# Machine-learning estimates for known or invented materials (not simulated directly)

ML-r2SCAN with hybrid band edges run on amorphous Sc0.7Sm0.3O1.5 on 4H-SiC (remark: a learned potential made the glass; this method failed a lab check; 4f levels left out) finished: conduction band offset ΔEc (positive if lower in 4H-SiC) = 0.34 eV